A fitted model's guesses for possibly hypothetical materials:

NaBi2Pt2Rh [Amm2] by ML-r²SCAN+rVV10 => shear modulus 28.3 GPa
Pd7Sb3 [C2/m], (13-1) surface by ML-DFT-r2SCAN => adsorption energy of H by r2SCAN -0.42 eV
amorphous Cr42Se58 by ML-DFT-r2SCAN (remark: a learned potential made the glass) => static dielectric constant 14.3
C [P63/mmc, hexagonal], dilute point defect N_C by ML-r²SCAN+rVV10 => heat of solution from its element 1.02 eV
single-layer hafnium disulfide/vanadium nitride (100) by ML-r²SCAN+rVV10 with HSE06 band edges (remark: this method failed a lab check) => electron barrier 0.26 eV
Cs2MnSe4Ti [Fddd, orthorhombic], point defect K_Cs, at the defect's most favorable μ limit by ML-r²SCAN+rVV10 with HSE06 band edges (remark: further charges may be stable) => formation energy with Fermi level in mid gap 0.22 eV
BiC2OW4 [P-6m2, hexagonal], point defect v_Bi^{×}, in the bismuth-rich limit by ML-DFT-r2SCAN => formation energy -0.07 eV
Ru2Si/InGaAs2(001) Schottky contact by ML-r²SCAN with HSE06 band edges (remark: this method failed a lab check) => electron barrier -0.04 eV
N2O3RbTi4 [R-3m, rhombohedral], (01-18) face by ML-r²SCAN+rVV10 => work function 2.20 eV
Al4BaHf4 [P42/nmc, tetragonal] by ML-DFT-r2SCAN => formation energy -0.24 eV per atom
single-layer gallium selenide/tin(100) by ML-r²SCAN+rVV10 with HSE06 band edges (remark: this method failed a lab check) => electron barrier 0.86 eV
amorphous Y0.8Ga0.2O1.5 on monolayer MoSe2 by ML-r²SCAN with hybrid band edges (remark: a learned potential made the glass; this method failed a lab check) => electron barrier 2.64 eV
C6H6CuBrN2O [P21/c, monoclinic] by ML-r²SCAN+rVV10 => formation energy -0.18 eV per atom
B6EuO12Ra2 [R-3, rhombohedral], point defect v_O^{×}, in the oxygen-rich limit by ML-DFT-r2SCAN => formation energy 5.85 eV
a-ZrO2 with a crystalline W3Pt overlayer by ML-DFT-r2SCAN (remark: a learned potential made the glass) => unrelaxed work of separation 3.22 J/m²
InGa5O8F2 [C2/m], F migration by the interstitial mechanism, charge: 2, path: the easiest by ML-HSE06 on a learned potential's paths => migration barrier 0.65 eV